Task: estimate the ML-r2SCAN meta-GGA result for amorphous Si67Y20Ta13 oxynitride with 30% N (remark: a learned potential made the glass).
Answer: estimated bandgap with tail states 2.9 eV

Task: estimate the ML-HSE06 hybrid DFT result for amorphous Si75Mg14Ti11 oxide (remark: a learned potential made the glass).
Answer: estimated bandgap with tail states 4.5 eV

Q: What does ML-r²SCAN+D3 give for a-As22Ge9Te60Bi9 (remark: a learned potential made the glass)?
A: The estimated band gap (tail states excluded) is 1.0 eV.

Q: What does ML-r2SCAN meta-GGA give for amorphous Sb38Y23La21Sr18 oxide (remark: a learned potential made the glass)?
A: The estimated bandgap with tail states is 3.4 eV.

Q: What does ML-r²SCAN+D3 give for a-As46Sb3Te38Se13 (remark: a learned potential made the glass)?
A: The estimated band gap (tail states excluded) is 1.1 eV.

Task: estimate the ML-r2SCAN meta-GGA result for a-Si0.68Al0.22Ti0.1O1.26N0.42 (remark: a learned potential made the glass).
Answer: estimated bandgap with tail states 2.2 eV

Q: What does ML-HSE06 hybrid DFT give for a-Ge0.71Ti0.29O1.063N0.624 (remark: a learned potential made the glass)?
A: The estimated bandgap with tail states is 3.1 eV.

Task: estimate the ML-HSE06 hybrid DFT result for a-Sb8Ge9Se83 (remark: a learned potential made the glass).
Answer: estimated band gap (tail states excluded) 2.0 eV

Q: What does ML-r²SCAN+D3 give for a-As28Sb20Si14Se21Te17 (remark: a learned potential made the glass)?
A: The estimated band gap (tail states excluded) is 1.3 eV.

Q: What does ML-HSE06 hybrid DFT give for amorphous 44.7SiO2-43.6MgO-6.7Sc2O3-5Al2O3 (mol%) (remark: a learned potential made the glass)?
A: The estimated bandgap with tail states is 5.5 eV.

Q: What does ML-HSE06 hybrid DFT give for a-Ga15S10Te64Se11 (remark: a learned potential made the glass)?
A: The estimated band gap (tail states excluded) is 1.3 eV.

Q: What does ML-r²SCAN+D3 give for amorphous Sb20Si3Te55S22 (remark: a learned potential made the glass)?
A: The estimated band gap (tail states excluded) is 1.0 eV.

Q: What does ML-HSE06 hybrid DFT give for a-As17Al3Se80 (remark: a learned potential made the glass)?
A: The estimated band gap (tail states excluded) is 2.1 eV.

Q: What does ML-r2SCAN meta-GGA give for amorphous Sb87Sr8Ta5 oxide (remark: a learned potential made the glass)?
A: The estimated bandgap with tail states is 2.5 eV.

Task: estimate the ML-r2SCAN meta-GGA result for amorphous Sr69Si31 oxynitride with 25% N (remark: a learned potential made the glass).
Answer: estimated bandgap with tail states 2.3 eV

Q: What does ML-r2SCAN meta-GGA give for a-La0.66Si0.34O1.074N0.397 (remark: a learned potential made the glass)?
A: The estimated bandgap with tail states is 3.0 eV.